Estimates, from a fitted model

For each compound: ML-estimated thermal conductivity [W/m·K]; ML-estimated formation enthalpy [eV/atom]; ML-estimated point of fusion [K]
CdFe4Si12 = 8.7, -0.21, 1334
Re3S4Cl = 2.32, -0.65, 1161
MgCr2Se4 = 3.29, -0.9, 1541
Ba4FeSbO = 0.54, -1.2, 1130
CsPbI1.3Br1.7 = 0.246, -1.3, 781
Ag8GeO6 = 0.96, -0.51, 1064
CsCeIn4Se8 = 0.61, -1.1, 1260
IPbS2 = 0.76, -0.33, 797
Rb0.4K0.6F = 2.25, -2.9, 1038
Ag3SbSe3 = 0.258, -0.18, 744
BaGa2GeO6 = 2.66, -2.4, 1717
monoclinic ZrTl2SnSe4 (space group C2/c) = 0.60, -0.8, 1128
Ho1.9Ni0.1O3 = 5.4, -3.8, 2571
Ca3Al4Sn2S8 = 2.08, -1.4, 1283
Cu0.1Ag0.9Cl = 0.400, -0.66, 660
YbTa3O9 = 3.21, -3.3, 2239
TePSeS = 1.66, -0.14, 540
rhombohedral Sc0.94Yb0.06BO3 (space group R-3c) = 16.7, -3.4, 1931
InGeSb3 = 3.16, -0.05, 671
GdSiO = 3.94, -2.4, 2018
PbS2 = 1.46, -0.36, 1021
GdCuSeO = 2.04, -2.2, 1756
ordered Al0.5Ga0.5Fe = 12.3, -0.24, 1359
PdPt2 = 66, -0.01, 1896
Ta5Ga3Ge3Rh = 8.3, -0.38, 1664
KCaCS3F = 1.48, -1.6, 982
monoclinic Zn4AlBi3O10 (space group Cm) = 1.46, -1.7, 1285
MgSSe = 2.96, -1.1, 1185
Gd2Er2Lu2Si6Se21 = 1.03, -1.2, 1372
Li2PdBr4O12 = 1.47, -0.45, 535
K6CdTe3I20 = 0.369, -0.78, 733
tetragonal CuBiWO (space group P4/nmm) = 6.7, -0.50, 1295